Machine-learning estimates for materials that may not exist:

triclinic C16H28CuN4O14 (P-1) by ML-DFT-r2SCAN => ion-clamped dielectric constant (r²SCAN) 2.72
Ho4Zr2In3Ge3 (Cmmm) by ML-DFT-r2SCAN (remark: 4f levels left out) => predicted energy gap 0.00 eV